# Machine-learning estimates for known or invented materials (not first-principles results)

## BeCdSi₂As₄ in I-4, #82, titanium at the silicon position
an ML model of the study of a defect (r²SCAN, against HSE06's band edges) results
remark: further charges may be stable
defect's formation energy in mid-gap, under the growth that favours it: 1.10 eV

## AgInSeO in Cc, #9, vacancy on the selenium sublattice, in the growth limit that most favours this defect
ML-r²SCAN+rVV10 with HSE06 band edges results
remark: further charges may be stable
formation energy with Fermi level in mid gap: 1.31 eV

## corundum-type Mg₄Nb₂O₉, chromium at the niobium position, in the growth limit that most favours this defect
ML-r²SCAN with HSE06 band edges results
remark: further charges may be stable
formation energy with Fermi level in mid gap: 0.28 eV

## Sr₄Ca₂Co₂NiO₉ in P-1, #2, interstitial calcium, in the growth limit that most favours this defect
ML-r²SCAN with HSE06 band edges results
remark: further charges may be stable
formation energy with Fermi level in mid gap: 4.50 eV

## BaNb₂O₆ in Pbcn, #60, zinc at the barium position, in the growth limit that most favours this defect
ML-r²SCAN with HSE06 band edges results
remark: further charges may be stable
formation energy with Fermi level in mid gap: 1.66 eV

## Ga₂Se₅ in C2/m, #12, antimony at the selenium position, in the growth limit that most favours this defect
ML-r²SCAN+rVV10 with HSE06 band edges results
remark: further charges may be stable
formation energy with Fermi level in mid gap: 1.01 eV

## Ga4GeO8 in C2/m, interstitial B
an ML model of the study of a defect (r²SCAN, against HSE06's band edges) results
remark: further charges may be stable
defect's formation energy in mid-gap, under the growth that favours it: 0.42 eV

## RaIn₂O₄ in P2₁/m, #11, interstitial radium, in the growth limit that most favours this defect
ML-r²SCAN with HSE06 band edges results
remark: further charges may be stable
formation energy with Fermi level in mid gap: 1.19 eV

## ordered In₀.₅Al₀.₅N in Pmc2₁, #26, magnesium at the aluminum position
an ML model of the study of a defect (r²SCAN, against HSE06's band edges, with one trapped carrier's self-interaction removed) results
remark: further charges may be stable
defect's formation energy in mid-gap, under the growth that favours it: 0.93 eV

## MgHg₂Te₃ in Cc, #9, interstitial hydrogen
an ML model of the study of a defect (r²SCAN+rVV10, against HSE06's band edges) results
remark: further charges may be stable
defect's formation energy in mid-gap, under the growth that favours it: 1.47 eV

## InGa₂As₃ in Cc, #9, interstitial hydrogen, in the growth limit that most favours this defect
ML-r²SCAN+rVV10 with HSE06 band edges results
remark: further charges may be stable
formation energy with Fermi level in mid gap: 1.90 eV

## In2O3 in Pbcn, Mg on In's site, in the growth that favours it most
ML-r²SCAN with HSE06 band edges results
remark: further charges may be stable
formation energy with Fermi level in mid gap: 1.77 eV